{"compound": "InAlMoO6", "space_group": "I-42m, No. 121", "method": "ML-r2SCAN+U", "modulus of elasticity in tension [GPa]": 212}
{"compound": "SrPtAuGe2", "space_group": "I-4m2", "method": "ML-DFT (r2SCAN)", "modulus of elasticity in tension [GPa]": 75}
{"compound": "BaNd2O4", "space_group": "Pnma", "method": "ML-DFT (r2SCAN)", "vibrational zero-point energy [meV per atom]": 45.3}
{"compound": "SiRh2", "space_group": "P41212, No. 92", "method": "ML-hybrid DFT (HSE06)", "total magnetic moment per atom [μB/atom]": 0.000}
{"compound": "Mn2Pt6C", "space_group": "Fm-3m, No. 225", "system": "v(Mn) (q = 0) center", "method": "ML-DFT (r2SCAN)", "net moment change per monovacancy (ΔM_vac) [Bohr magnetons]": -0.986}
{"compound": "BaAuP", "space_group": "Cmcm, No. 63", "method": "ML-DFT (r2SCAN)", "ε″ (interband, 2 eV)": 6.7}
{"compound": "CsYHg2Br6", "space_group": "R-3, No. 148", "method": "ML-r2SCAN+rVV10", "in-plane (ab) hole effective mass [m_0]": 3.2}
{"compound": "Gd2ZnNi3PtO9", "space_group": "C2/m, No. 12", "method": "ML-r2SCAN+U shifted to the HSE06 gap", "direct-transition absorption onset at α = 10 × 10⁴ cm⁻¹ [eV]": 4.17}
{"compound": "Ru3CuAl4", "space_group": "I4/mmm, No. 139", "method": "ML-DFT (r2SCAN)", "ρ0 × λ [×10⁻¹⁶ Ω m²]": 16.4}
{"compound": "InHfN2", "space_group": "P63mc", "method": "ML-DFT (r2SCAN)", "atomic volume [Å³ per atom]": 14.1}
{"compound": "hexagonal Sr(10-10) on a rhombohedral InGaZnO4(11-20) substrate", "method": "ML-r2SCAN+rVV10 with HSE06 band edges", "remark": "this method failed a lab check", "hole Schottky barrier [eV]": 3.16}
{"compound": "PaOsAl2", "space_group": "Immm, No. 71", "method": "ML-DFT (r2SCAN)", "total magnetic moment per atom [μB/atom]": 0.000}
{"compound": "CsCo24Ge26", "space_group": "Pm, No. 6", "method": "ML-DFT (r2SCAN)", "shear wave velocity [km s⁻¹]": 2.58}
{"compound": "La2TiSn9", "space_group": "P4/mmm", "method": "ML-DFT (r2SCAN)", "DOS at the Fermi level [per eV per atom]": 0.574}
{"compound": "amorphous Ta40La36Ge24 oxide", "method": "ML-r2SCAN+rVV10", "remark": "a learned potential made the glass", "mean bond length [Å]": 2.184}
{"compound": "TiCo2Si3", "space_group": "Pc", "method": "ML-DFT (r2SCAN)", "ε″ (interband, 0.5 eV)": 31.3}